Estimated by a model fitted to DFT

estimated HSE06 run on β-Ga2O3 in C2/m, Ca-on-Ga substitution directly beside one Si atom in place of a host Ga atom (remark: shallow levels aren't counted) finished: transition level above valence band (+1/0) = 0.53 eV